Values estimated by a neural network for real and hypothetical materials (not calculations)

According to ML-r²SCAN+rVV10, non-crystalline Si₀.₅₈Ge₀.₄₂O₀.₈₅₈N₀.₇₆₁ (remark: a learned potential made the glass) has a mean bond length of 1.772 Å.
At the ML-r²SCAN+rVV10 level, non-crystalline (Y₂O₃)₀.₆₅₃(BaO)₀.₃₄₇ (remark: a learned potential made the glass) shows a mean bond length of 2.385 Å.
According to ML-r²SCAN+rVV10, non-crystalline (P₂O₅)₀.₅₄₁(K₂O)₀.₂₆₁(ZrO₂)₀.₁₉₈ (remark: a learned potential made the glass) has a mean bond length of 2.157 Å.
At the ML-r²SCAN+rVV10 level, non-crystalline Ge₉Sb₄₈Te₄₃ (remark: a learned potential made the glass) shows a mean bond length of 2.859 Å.
According to ML-r²SCAN+rVV10, amorphous Pb66Al34 oxide (remark: a learned potential made the glass) has a mean bond length of 2.182 Å.
According to ML-r²SCAN+rVV10, non-crystalline (In₂O₃)₀.₇₄₈(CaO)₀.₁₉₈(Li₂O)₀.₀₅₄ (remark: a learned potential made the glass) has a mean bond length of 2.175 Å.
At the ML-r²SCAN+rVV10 level, amorphous Zr65Ni35 oxide (remark: a learned potential made the glass) shows a mean bond length of 2.118 Å.
At the ML-DFT-r2SCAN level, a-Cu₆₄La₃₆ (remark: a learned potential made the glass) shows a mean bond length of 3.033 Å.
At the ML-r²SCAN+rVV10 level, non-crystalline Hf₀.₅₉Sr₀.₄₁O₀.₇₉₅N₀.₅₃ (remark: a learned potential made the glass) shows a mean bond length of 2.321 Å.
At the ML-r²SCAN+rVV10 level, amorphous In64Mg21Se8Ni7 oxide (remark: a learned potential made the glass) shows a mean bond length of 2.108 Å.
At the ML-r²SCAN+rVV10 level, non-crystalline Ge₁₀Sb₁₀Se₈₀ (at.%) (remark: a learned potential made the glass) shows a mean bond length of 2.443 Å.
At the ML-r²SCAN+rVV10 level, non-crystalline Ge₃₈Se₄₆S₁₆ (remark: a learned potential made the glass) shows a mean bond length of 2.361 Å.
At the ML-r²SCAN+rVV10 level, amorphous Ni64Hf18Si18 oxide (remark: a learned potential made the glass) shows a mean bond length of 1.991 Å.
According to ML-r²SCAN+rVV10, a-Sn₇₄Ta₁₆In₁₀ (remark: a learned potential made the glass) has a mean bond length of 2.876 Å.
At the ML-DFT-r2SCAN level, a-Ta₆₂Cu₃₃Al₅ (remark: a learned potential made the glass) shows a mean bond length of 2.845 Å.
According to ML-r²SCAN+rVV10, non-crystalline (SrO)₀.₃₁₂(La₂O₃)₀.₁₅₆(ZrO₂)₀.₃₀₁(TiO₂)₀.₂₃₁ (remark: a learned potential made the glass) has a mean bond length of 2.326 Å.